## Hf4BiSbAs2 (P-6m2)
ML-r²SCAN results
plasma energy: 2.38 eV

## NbSe2/1L MoSi2N4 junction
ML-r2SCAN+rVV10 with HSE06 band edges results
remark: this method failed a lab check
n-type barrier height: 1.90 eV

## Ba8Ga3As3P6 (P2/m)
ML-r²SCAN results
E_f: -1.14 eV/atom

## Hf5Al2N3 (R-3m)
ML-r²SCAN results
electrical resistivity at 300 K: 38.7 μΩ·cm